Machine-learning estimates, not calculations

Task: estimate the ML-estimated HSE06 result for Si on Ga's site next to W on Ga's site in beta-Ga2O3 (C2/m).
Answer: binding energy of the pair in charge state +1 -0.04 eV